Surrogate-model predictions

crystal & method & remark & ideal work of separation [J m-2] \\
\hline
I4$_1$/amd Sn(101) on top of P6$_3$/mcm Y$_5$Ge$_3$(10$\bar{1}$0) & surrogate r2SCAN+rVV10 & - & 2.17 \\
C-terminated W$_2$C(110)–Pt$_3$Sn(111) interface & surrogate r2SCAN+rVV10 & this method has passed no lab check, and failed one on pairs that react & 2.9 \\
Pm-3m LaMg(110) on Fd-3m ZnGa2O4(110) & surrogate r2SCAN+rVV10 & this method failed a lab check: work of separation & 3.44 \\
I$\bar{4}$ Zr$_3$Te(100) on top of Pnma MgB$_4$(001) & surrogate r2SCAN+rVV10 & this method failed a lab check: work of separation & 2.86 \\